CaMg3O4 (calcium magnesium oxide) (Pm-3m) was studied in ML-HSE06, where its high-frequency relative permittivity equals 3.17. Within ML-r2SCAN, KNaPa2In2O9 (P1) is found to have a r2SCAN-calculated ε_inf of 4.17. Within ML-HSE06, on the structure from r2SCAN+U, MnWO4 (manganese tungsten oxide) (Pmc2_1) is found to have a high-frequency relative permittivity of 4.81. Within ML-r2SCAN+U+rVV10 and HSE06, alpha-MnF4 is found to have a high-frequency relative permittivity of 2.76. Within ML-HSE06, Mg11Mn2O13 (magnesium manganese oxide) (P1) is found to have a high-frequency relative permittivity of 3.18. Tl2Ru3O7 (thallium ruthenium oxide) (P-1) was studied in ML-r2SCANh, where its high-frequency relative permittivity equals 8.6. TlCsGeOS2 (P-1) was studied in ML-r2SCAN+U and HSE06, where its high-frequency relative permittivity equals 4.05. Within ML-HSE06, Ga3InPo4 (P6_3mc) is found to have a high-frequency relative permittivity of 10.9. Ba2AgTcO6 (barium silver technetium oxide) (Fmm2) was studied in ML-r2SCAN, where its r2SCAN-calculated ε_inf equals 7.14. Sr2Nb2O7 (strontium niobium oxide) (Fd-3m) was studied in ML-HSE06, where its high-frequency relative permittivity equals 4.77. B4C (Cc) was studied in ML-r2SCAN, where its r2SCAN-calculated ε_inf equals 7.06. Within ML-HSE06, MgHfMoO6 (magnesium hafnium molybdenum oxide) (P4_2nm) is found to have a high-frequency relative permittivity of 4.81. Within ML-r2SCAN+U and HSE06, CsCrUO6 (cesium chromium uranium oxide) (P2_1/c) is found to have a high-frequency relative permittivity of 3.31. Within ML-r2SCAN, Ca2Pt3O8 (I41/amd) is found to have a high-frequency relative permittivity of 5.40. Al4AsSb3 (P-43m) was studied in ML-r2SCAN, where its high-frequency relative permittivity equals 10.2. BaCuC2O6 (P2) was studied in ML-r2SCANh, where its high-frequency relative permittivity equals 2.92. K6ZnS4 (P63mc) was studied in ML-r2SCAN, where its r2SCAN-calculated ε_inf equals 3.37. LaSeS (Pnma) was studied in ML-r2SCAN and r2SCAN+rVV10, where its high-frequency relative permittivity equals 9.6. Within ML-HSE06, Sb2SiO5 (P2_1/c) is found to have a high-frequency relative permittivity of 3.55. Within ML-r2SCAN, Ba2Cu3VS6 (barium copper vanadium sulfide) (C2/c) is found to have a r2SCAN-calculated ε_inf of 7.81. CsAlF4 (cesium aluminum fluoride) (Pnma) was studied in ML-r2SCAN, where its high-frequency relative permittivity equals 2.03. Within ML-r2SCAN+U and HSE06, SrFe2P2O8 (P1) is found to have a high-frequency relative permittivity of 2.99. C28H20N6 (P-1) was studied in ML-r2SCAN, where its r2SCAN-calculated ε_inf equals 3.37. Within ML-HSE06, Sr4GaMoO8 (strontium gallium molybdenum oxide) (Cmmm) is found to have a high-frequency relative permittivity of 4.04. LiErIn7Ag7F48 (P4mm) was studied in ML-r2SCAN+U+rVV10 and HSE06, where its high-frequency relative permittivity equals 2.65. CaMnTiTa3O12 (Cc) was studied in ML-r2SCAN+U and HSE06, where its high-frequency relative permittivity equals 4.62. Within ML-PBEsol+U, MgCo3FeO8 (C2/m) is found to have a high-frequency relative permittivity of 8.2. Within ML-r2SCAN+U and HSE06, BaSiNiPdO6 (P1) is found to have a high-frequency relative permittivity of 4.13. Within ML-r2SCAN, CdHg4As2I4 (P2_1) is found to have a high-frequency relative permittivity of 6.77. Within ML-r2SCAN, ZnGa10O16 (zinc gallium oxide) (R3m) is found to have a r2SCAN-calculated ε_inf of 3.82. Within ML-HSE06, NdHO (P4/nmm) is found to have a high-frequency relative permittivity of 4.51. SrMg2Al2N4 (strontium magnesium aluminum nitride) (Cm) was studied in ML-HSE06, where its high-frequency relative permittivity equals 4.67.